These calculated values have been blurred a little, so none is exact.

If approximate r²SCAN is used for a Sn-vacancy complex in diamond cubic elemental silicon, the resulting ε(-1/-2) − Ev is about 0.9 eV.
The entry for Cl on O's site next to Mg on Zr's site in monoclinic ZrO2 (P21/c) (remark: the host may rearrange around Cl_O–Mg_Zr(+1)) records the approximate HSE06 ε(+1/-1) − Ev as about 1.50 eV.
Property: ε(+1/0) − Ev; system: a defect pair of substitutional La on the Zr site and substitutional Nb on the Zr site in monoclinic zirconium oxide (P2₁/c); approximate PBE0 value: about 0.85 eV.
This section concerns S on O's site next to interstitial F in alpha-quartz SiO2 (P3221), whose ε(+1/0) − Ev in approximate r²SCAN is 1.50 eV.
Our approximate HSE06 estimate of the ε(+2/-2) − Ev for Si on Al's site next to Si on Al's site in α-Al2O3 (R-3c) is 6.80 eV.
The ε(+2/+1) − Ev obtained with approximate PBE0 for a vacancy on the O sublattice in hafnium zirconate (HfZrO₄) (Pc, alloy in an ordered configuration) is about 4.7 eV.
Density functional theory with approximate r²SCAN puts the ε(0/-2) − Ev for Sc on Zr's site next to Sc on Zr's site in monoclinic ZrO2 (P21/c) at 0.53 eV.
Estimated ε(+2/0) − Ev for a defect pair of substitutional Ca on the Ga site and the Ga self-interstitial in monoclinic gallia (approximate r²SCAN): 3.06 eV.
We consider a defect pair of substitutional Ga on the Mg site and a vacancy on the O sublattice in rock-salt magnesium monoxide, for which the approximate r²SCAN ε(+1/0) − Ev is 4.54 eV.
The ε(+1/0) − Ev obtained with approximate HSE06 for Ca on Al's site next to Ge on Al's site in α-Al2O3 (R-3c) is about 1.00 eV.
